Rough figures, taken from calculations and perturbed at random.

For Ge on (001) Si with C substitution for either Ge or Si at the interface (areal density 1.69 × 10¹⁴ cm⁻²), approximate HSE06 hybrid DFT gives the solute segregation energy ΔE_seg referenced to a bulk-like site in Si as -0.07 eV.
The approximate r2SCAN meta-GGA number for the interface segregation energy with respect to a bulk-like site in Si0.25Ge0.75 of Sn substituting for Ge or Si at the interface of Ge grown on Si0.25Ge0.75(001) (areal density 1.59 × 10¹⁴ cm⁻²) (remark: the alloy is an ordered stand-in) is about 0.0 eV.
Approximate HSE06 + spin-orbit coupling change in electron Schottky barrier height for P for Si in plane 1 (site 5, with 1 Ti and 4 Si as neighbours) at a contact of amorphous Ti0.50Si0.50 on Si, wide sample 6: about 0.1 eV.
Based on approximate HSE06 hybrid DFT, the metastable (2+/1+) thermodynamic transition level below the conduction band edge for a pair made of the hydrogen interstitial and the hydrogen interstitial in sinoite (disilicon dinitride oxide) is estimated at 2.4 eV.
If approximate r²SCAN+rVV10 is used for a CrVO4-type InVO4(011)/tetragonal ZnSiAs2(100) junction, the resulting work of interfacial separation is 1.43 J/m^2.
The value we adopt for the approximate PBE0 association energy for Al_Sc⁰ + Mg_Sc⁰ -> (Al_Sc–Mg_Sc)⁰ (isolated defects minus complex) of Al on Sc's site next to Mg on Sc's site in cubic Sc2O3 (Ia-3) is 0.23 eV.
Using approximate HSE06 + spin-orbit coupling, we find that the valence band discontinuity ΔEv (positive if higher in CdS0.25Te0.75) for CdS0.25Te0.75/Cd0.875Mg0.125Se0.375Te0.625 on CdS0.25Te0.75(001) is 0.2 eV.
This section concerns hafnium diffusing interstitially in zinc(II) oxide (4+ charge state), whose upper-bound migration barrier for 3D percolation in approximate r2SCAN meta-GGA is 2.55 eV.
In the case of the interface of Ge on Si(111), the conduction band discontinuity ΔEc (positive if higher in Ge) from approximate r2SCAN meta-GGA is about 0.36 eV.
As for I41/amd TiO2(101) on R-3m KLuS2(0001), the conduction band discontinuity ΔEc (positive if higher in TiO2) with approximate r²SCAN+rVV10 with HSE06 band edges comes out at -3.1 eV.
For a pair made of a substitutional indium impurity at the gallium site and a substitutional lithium impurity at the gallium site in β-gallium(III) oxide (remark: the host may rearrange around In_Ga–Li_Ga(+1)), the (1+/0) thermodynamic transition level above the valence band edge expected from approximate PBE0 is 0.87 eV.
The (1+/0) thermodynamic transition level above the valence band edge obtained with approximate HSE06 hybrid DFT for a pair made of a substitutional zirconium impurity at the hafnium site and the lithium interstitial in monoclinic hafnia (remark: some electrons of Zr_Hf–Li_i(0) may be the host's own) is 5.50 eV.
Result for a pair made of a substitutional aluminum impurity at the lanthanum site and a substitutional yttrium impurity at the lanthanum site in hexagonal lanthana (remark: the host may rearrange around Al_La–Y_La(+1)), approximate PBE0 level, (1+/0) thermodynamic transition level above the valence band edge: 0.5 eV.
With exchange and correlation described by approximate HSE06 hybrid DFT, the (0/1-) thermodynamic transition level below the conduction band edge for a pair made of a substitutional phosphorus impurity at the silicon site and a substitutional titanium impurity at the hafnium site in zircon-type hafnium orthosilicate is 1.03 eV.
